Estimated by a model fitted to DFT

surrogate r²SCAN+rVV10 gives orthorhombic Zn2SnO4(001) [spinel (100)] deposited on cubic Xe(100) an ideal work of separation of 0.2 J m⁻².

surrogate r²SCAN+rVV10 predicts that bcc Nb(110) deposited on monoclinic Pt3Si(10-1) has an ideal work of separation of 4.3 J m⁻².

surrogate r²SCAN+rVV10 predicts that MoSi2-type TaNi2(001) deposited on trirutile MgTa2O6(100) (remark: this method failed a lab check: work of separation) has an ideal work of separation of 1.4 J m⁻².

surrogate r²SCAN+rVV10 gives P6/mmm BaAg5(11-21) on Pm-3m HoTl(100) an ideal work of separation of 2.2 J m⁻².

surrogate r²SCAN+rVV10 predicts that hexagonal Be(0001) deposited on Heusler Co2MnSn(110) has an ideal work of separation of 3.4 J m⁻².

surrogate r²SCAN+rVV10 gives orthorhombic Ni3B(001) deposited on cubic Si(100) (remark: this method failed a lab check: work of separation) an ideal work of separation of 4.2 J m⁻².

surrogate r²SCAN+rVV10 predicts that hexagonal WC(10-10) deposited on rhombohedral RbTbSe2(0001) (remark: this method failed a lab check: work of separation) has an ideal work of separation of 0.4 J m⁻².

surrogate r²SCAN+rVV10 predicts that cubic FeNi3(100) deposited on tetragonal PdHg(111) has an ideal work of separation of 3 J m⁻².

surrogate r²SCAN+rVV10 predicts that Fd-3m LuRh2(100) on I-42d CaGeN2(110) (remark: this method failed a lab check: work of separation) has an ideal work of separation of 2.8 J m⁻².

surrogate r²SCAN+rVV10 predicts that D03 Fe3Al(110) deposited on cubic BAs(110) (remark: this method failed a lab check: work of separation) has an ideal work of separation of 2.5 J m⁻².

surrogate r²SCAN+rVV10 gives hcp Os(0001) deposited on orthorhombic SrV2O6(100) (remark: this method failed a lab check: work of separation) an ideal work of separation of 0.9 J m⁻².

surrogate r²SCAN+rVV10 gives orthorhombic CoGe2(110) deposited on orthorhombic SrZrO3(010) (remark: this method failed a lab check: work of separation) an ideal work of separation of 1.5 J m⁻².

surrogate r²SCAN+rVV10 predicts that Ce(001) on a δ-MoN-type MoN(10−11) substrate (remark: this method has passed no lab check, and failed one on pairs that react) has an ideal work of separation of 3.6 J m⁻².

surrogate r²SCAN+rVV10 predicts that Fm-3m CdF2(111) on P-3m1 La2O3(0001) has an ideal work of separation of 1.6 J m⁻².

surrogate r²SCAN+rVV10 gives rocksaline MgMoN2(0001) deposited on cubic CsPbF3(100) an ideal work of separation of 1.8 J m⁻².

surrogate r²SCAN+rVV10 predicts that tetragonal Cr5B3(001) deposited on orthorhombic BaCO3(101) (remark: this method failed a lab check: work of separation) has an ideal work of separation of 1.1 J m⁻².

surrogate r²SCAN+rVV10 gives orthorhombic FeB(001) deposited on orthorhombic Cu3Sn(021) an ideal work of separation of 2.5 J m⁻².

surrogate r²SCAN+rVV10 gives rhombohedral Ni3C(01-12) deposited on rhombohedral NaInS2(10-14) (remark: this method failed a lab check: work of separation) an ideal work of separation of 1.7 J m⁻².

surrogate r²SCAN+rVV10 predicts that cubic antiperovskite Ca3PN(100) deposited on monoclinic LaVO4(010) has an ideal work of separation of 1.1 J m⁻².

surrogate r²SCAN+rVV10 gives orthorhombic NiGe(011) deposited on AuCu3-type TmIn3(111) an ideal work of separation of 2 J m⁻².

surrogate r²SCAN+rVV10 predicts that monoclinic HfTe3(001) deposited on cubic CdSe(100) (remark: this method failed a lab check: work of separation) has an ideal work of separation of 0.3 J m⁻².

surrogate r²SCAN+rVV10 gives Fm-3m PaN(100) on Fm-3m Cu(111) an ideal work of separation of 2.3 J m⁻².

surrogate r²SCAN+rVV10 predicts that Ca(001) on an Al2O3(0001) (corundum type) substrate (remark: this method failed a lab check: a work of adhesion's change between two substrates) has an ideal work of separation of 1.8 J m⁻².

surrogate r²SCAN+rVV10 gives cubic LuPd(111) deposited on trigonal Ni2In3(01-11) an ideal work of separation of 2.4 J m⁻².

surrogate r²SCAN+rVV10 gives Pnnm CuSe2(010) on I-42d AgGaTe2(110) (remark: this method failed a lab check: work of separation) an ideal work of separation of 0.3 J m⁻².

surrogate r²SCAN+rVV10 gives Mo(110) on a CuAl2-type Ta2Si(112) substrate (remark: this method has passed no lab check, and failed one on pairs that react) an ideal work of separation of 4.6 J m⁻².

surrogate r²SCAN+rVV10 gives α-Pt2Si(101) deposited on fergusonite NdNbO4(010) (remark: this method failed a lab check: work of separation) an ideal work of separation of 0.8 J m⁻².

surrogate r²SCAN+rVV10 predicts that cubic MgS(100) deposited on tetragonal ZrO2(100) has an ideal work of separation of 0.8 J m⁻².

surrogate r²SCAN+rVV10 predicts that cubic SrF2(111) deposited on orthorhombic CaSO4(100) has an ideal work of separation of 0.5 J m⁻².

surrogate r²SCAN+rVV10 gives orthorhombic Au2O3(100) deposited on ε-GaSe(0001) an ideal work of separation of 0.5 J m⁻².

surrogate r²SCAN+rVV10 gives L12 VRh3(110) deposited on cubic Ag2O(110) (remark: this method failed a lab check: work of separation) an ideal work of separation of 4.1 J m⁻².

surrogate r²SCAN+rVV10 predicts that hexagonal Pd2Ge(11-21) deposited on tetragonal CuAl2(211) has an ideal work of separation of 2.6 J m⁻².